Estimated by a model fitted to DFT

At the surrogate HSE06 level, an arsenic-on-gallium substitution adjacent to a chlorine-on-oxygen substitution in β-Ga2O3 shows a pairing energy (neutral defects, energy cost of separating the pair) of 0.22 eV.

At the estimated HSE06 level, K on Hf's site next to Nb on Hf's site in monoclinic HfO2 (space group P21/c) shows a pairing energy (K_Hf′ + Nb_Hf^{•} ⇌ (K_Hf–Nb_Hf)^{×}, energy cost of separating the pair) of 0.58 eV.

At the surrogate HSE06 level, a beryllium-on-gallium substitution adjacent to the nitrogen self-interstitial in GaN (gallium nitride) shows a pairing energy (E_F at the CBM, energy cost of separating the pair) of 0.34 eV.

According to ML-HSE06, a beryllium-on-silicon substitution adjacent to nitrogen in an interstitial position in 4H-SiC (space group P6_3mc) has a pairing energy (Be_Si′ + N_i^{×} ⇌ (Be_Si–N_i)′, energy cost of separating the pair) of 2.4 eV.

According to ML-estimated HSE06, substitutional sulfur adjacent to beryllium in an interstitial position in cubic diamond (C) has a pairing energy (S_C^{••} + Be_i^{•} ⇌ (S_C–Be_i)^{•••}, energy cost of separating the pair) of -2.27 eV.

At the surrogate HSE06 level, a cadmium-on-silicon substitution adjacent to a germanium-on-silicon substitution in alpha-quartz SiO2 (space group P3_221) shows a pairing energy (neutral defects, energy cost of separating the pair) of 0.27 eV.

At the ML-predicted HSE06 level, a lithium-on-aluminum substitution adjacent to fluorine in an interstitial position in corundum (Al2O3) shows a pairing energy (neutral defects, energy cost of separating the pair) of 1.59 eV.